Estimates, from a fitted model

For each compound: ML-estimated m_e* [m₀]; ML-estimated band gap [eV]
Pb0.82Sn0.18Se | 0.048, 0.05
Cd0.1Hg0.9I2 | 0.34, 2.5
Sr0.99La0.01PbO3 | 0.59, 1.8
Cl6Na3Sc | 18, 5.2
Pb0.54Sn0.46Se | 0.067, 0.15
Fe0.3135In0.0165SbSe2 | 0.9, 0.61
Zn1.15Mn0.03In1.67Sn0.15O4 | 0.24, 3.4
BaCa5S6 | 0.48, 4.1
N4PrY3 | 0.26, 1.5
Co3InN7Sr6 | 1.9, 0.80
AsI7 | 0.63, 1.3
Cd0.66Zn0.34Te | 0.11, 1.8
ClTbTe | 0.63, 1.8
CsLi5Nb2O8 | 3.3, 5.1
Cd1.45In1.1Ge0.423Si0.027O4 | 0.22, 3.0
As2Ba2Ca | 0.52, 1.4
AgCoSe2 | 0.43, 0.42
CdNaP (space group P4/nmm) | 0.11, 1.1
CdKSb | 0.09, 0.33
Cd1.45In0.88La0.22Sn0.45O4 (space group Fd-3m) | 0.24, 2.9
Ga2MgTe4 | 0.42, 1.8
Rb2Te3P | 0.69, 1.6
BaGa2O4 | 0.39, 5.0
AsCdK | 0.071, 0.43